Estimates for ideal, clean interfaces

| Formula | Theory | Work of separation [J/m2] |
|---|---|---|
| hexagonal TaB2(10-11)/CaCu5-type YCo5(11-21) interface | surrogate r2SCAN+rVV10 | 4.04 |
| hexagonal ScB2(0001)/D022 NbGa3(112) interface | surrogate r2SCAN+rVV10 | 4.07 |